Surrogate-model predictions

Pm-3n Mo3Si(100) covered by P4_132 Ta3Al2C(100) was studied in surrogate r2SCAN+rVV10, where its work per unit area to separate the interface into two free surfaces equals 5.12 J/m2.
Within surrogate r2SCAN+rVV10, C2/m NbAs2(20-1) covered by Fm-3m YH2(111) is found to have a work per unit area to separate the interface into two free surfaces of 2.12 J/m2.
C2/c LaNbO4(110) covered by I4_1/amd Sn(110) was studied in surrogate r2SCAN+rVV10 (remark: this method failed a lab check: work of separation), where its work per unit area to separate the interface into two free surfaces equals 0.55 J/m2.
P6_3/mmc Ta3AlC2(0001) covered by P2_12_12 Pd7Se4(110) was studied in surrogate r2SCAN+rVV10, where its work per unit area to separate the interface into two free surfaces equals 3.83 J/m2.
Pm-3m YPd3(100) covered by Fdd2 Y3Ge5(011) was studied in surrogate r2SCAN+rVV10, where its work per unit area to separate the interface into two free surfaces equals 3.27 J/m2.
Within surrogate r2SCAN+rVV10, Fm-3m ThSe(100) on R-3m KNdTe2(10-14) (remark: this method failed a lab check: work of separation) is found to have a work per unit area to separate the interface into two free surfaces of 0.58 J/m2.
Fd-3m Ge(111) covered by Fd-3m LaRh2(111) was studied in surrogate r2SCAN+rVV10 (remark: this method failed a lab check: work of separation), where its work per unit area to separate the interface into two free surfaces equals 2.41 J/m2.
Within surrogate r2SCAN+rVV10, C2/c ZnSiO3(110) covered by Pm-3m TmMg(100) (remark: this method failed a lab check: work of separation) is found to have a work per unit area to separate the interface into two free surfaces of 2.79 J/m2.